Machine-learning estimates, not calculations

LiI (110) covered by Nb<sub>5</sub>Te<sub>4</sub> (100) by surrogate r²SCAN+rVV10 (remark: this method failed a lab check: work of separation) → interface separation energy 0.26 J m⁻²
Rb<sub>2</sub>PtC<sub>2</sub> (10-10) covered by TmMg (110) by surrogate r²SCAN+rVV10 (remark: this method failed a lab check: work of separation) → interface separation energy 0.58 J m⁻²
Pm-3m SrMg(110) on Pm-3m Ti3AlN(110) by surrogate r²SCAN+rVV10 → interface separation energy 2.19 J m⁻²
BeTe (100) covered by Hf<sub>5</sub>Si<sub>3</sub> (10-10) by surrogate r²SCAN+rVV10 (remark: this method failed a lab check: work of separation) → interface separation energy 2.31 J m⁻²